Crystal & Theory & Unrelaxed work of separation W$_{sep}$ [J m-2] \\
\hline
InSe monolayer contacted by NiSi$_2$ (110) & ML-r²SCAN+rVV10 & 0.3 \\
GaSe monolayer contacted by Zr (0001) & ML-r²SCAN+rVV10 & 4.6 \\
monolayer Sb2Te3 on Bi(01-12) & ML-r²SCAN+rVV10 & 0.4 \\
monolayer HfS2 on In(101) & ML-r²SCAN+rVV10 & 0.5 \\